La₂Ba₁₅Ga₂ (space group R3̄m); ML-r2SCAN; minimum reflectance of the dip: 49.3 %
ScMg3Li12 (space group P4/mmm); ML-r2SCAN; minimum reflectance of the dip: 55.2 %
Sc₂WPtO (space group P4/mmm); ML-r2SCAN; minimum reflectance of the dip: 43.8 %
Sc₈Sb₃P₃S (space group R3̄m); ML-r2SCAN; minimum reflectance of the dip: 36.6 %